Machine-learned estimates follow: all values approximate what the named method would give, and none is a calculation or measurement. Some random noise has been added.

System: antimony on the Si sublattice at the NbGe2 (CrSi2 type)/Si(111) interface (remark: an idealized interface); functional: ML-predicted r²SCAN; interfacial dopant segregation energy: -1.3 eV.
Q: What is the ML-predicted r²SCAN interfacial segregation energy (energy at the preferred interface site, taking the semiconductor interior as zero) for an extra copper atom between lattice sites at the interface of ZrIr2 on Si(100) (remark: an idealized interface)? A: -1.1 eV.
Here the relaxed work of separation (impurity left on the energetically preferred surface) for baddeleyite-type HfO2(-111) coated with Pt(001), with fluorine at an areal density of 3.1 nm^-2 at the boundary (remark: this method failed a lab check: a work of adhesion's change between two substrates) is given by ML-predicted r2SCAN+rVV10 as 1.70 J/m^2.
The binding energy (positive if they attract) (between neutral defects) obtained with ML-predicted HSE06 for F on O's site next to interstitial Mo in α-Al2O3 (R-3c) is about 0.0 eV.
[ML-predicted r²SCAN] The bulk-to-interface segregation energy for substitutional zinc on the Si site at the interface between Lu and Si(110) (remark: an idealized interface) is -1.8 eV.
Estimated pairing energy (neutral defects, isolated defects minus complex) for S on O's site next to Sr on In's site in InGaZnO4 (P2/m, an ordered alloy) (ML-predicted HSE06): 0.5 eV.
The incremental interstitial binding energy that ML-predicted HSE06 assigns to a cluster of two Be substituted next to a vacancy in α-germanium with one tantalum atom in an interstitial position attached (remark: all defects neutral) is 3.00 eV.
For the vanadium interstitial attached to a vacancy whose nearest neighbours include one N in diamond cubic elemental silicon (Fd-3m, #227) (remark: all defects neutral), the interstitial-to-cluster binding energy at the ML-predicted HSE06 level of theory is 3.08 eV.
Density functional theory with ML-predicted HSE06 puts the association energy for neutral pair from neutral constituents (positive means attraction) for Se on N's site next to interstitial W in h-BN (P63/mmc) at about 0.5 eV.
In the case of copper at an interstitial site placed at the VSi2 (CrSi2 type)-on-Ge(111) interface (remark: an idealized interface), the segregation energy (best interface site versus semiconductor bulk, negative values favour pile-up) from ML-predicted r²SCAN is about -1.50 eV.
The interfacial segregation energy (energy at the preferred interface site, taking the semiconductor interior as zero) for a substitutional boron atom at the plane of contact between La2Ni3 and Si(100) (remark: an idealized interface), according to ML-predicted r²SCAN, is -1.39 eV.
Next is the aluminum interstitial at the boundary between SiGe(110) and a film of ErS (remark: an idealized interface), where ML-predicted r²SCAN puts the dopant segregation energy (best interface site relative to the semiconductor interior, negative if the interface is preferred) at -3.4 eV.
Note on F on O's site next to interstitial S in theta-Al2O3 (C2/m): binding energy (positive if they attract) (between neutral defects) with ML-predicted HSE06 is about 2.9 eV.
At the ML-predicted HSE06 level, the binding energy for neutral pair from neutral constituents (positive = bound) for the Mo interstitial neighboring the Mo interstitial in Si-I is 0.8 eV.
For the relaxed separation work for In(101) on Ni2Si(210) with a sheet density of 1.2e15 chlorine atoms per cm² between them (remark: not checked against measurements), the ML-predicted r²SCAN value is 0.3 J/m^2.
